ML-r2SCAN predicts that Co9IrRu9 intermetallic (space group R-3, rhombohedral) has a maximum on-site magnetic moment of 2.0 μB.

ML-r2SCAN gives SnNbZn2Co4 intermetallic (space group P4/mmm, tetragonal) a maximum on-site magnetic moment of 1.2 μB.

ML-r2SCAN gives hafnium cobalt carbide (HfCo2C2) (space group P-3m1, trigonal) a maximum on-site magnetic moment of 0.9 μB.

ML-r2SCAN gives TiMnSi2 (space group C2/m) a maximum on-site magnetic moment of 2.0 μB.

ML-r2SCAN+rVV10 predicts that Y31MoAsTe7Se24 (space group Cm, monoclinic) has a maximum on-site magnetic moment of 1.1 μB.

ML-r2SCANh gives Cr2CoSiO5 (space group C2/m, monoclinic) a maximum on-site magnetic moment of 3.0 μB.

ML-r2SCAN gives NiBa (space group Pm-3m) a maximum on-site magnetic moment of 0.4 μB.

ML-r2SCAN gives Cu3Sb4H4Pt9 (space group P2/m, monoclinic) a maximum on-site magnetic moment of 0.19 μB.

ML-r2SCAN gives Mn6GaCo8GePd (space group I-4, tetragonal) a maximum on-site magnetic moment of 3.4 μB.

ML-r2SCAN+U+rVV10 predicts that iron hafnium fluoride (FeHfF7) (space group P4/mbm, tetragonal) has a maximum on-site magnetic moment of 4 μB.

ML-r2SCAN+U gives neptunium scandium chromium oxide (NpScCr2O8) (space group F222, orthorhombic) a maximum on-site magnetic moment of 1.9 μB.

ML-HSE06 gives europium scandium chromium nitride (Eu2ScCr6N9) (space group R-3, rhombohedral) a maximum on-site magnetic moment of 7 μB.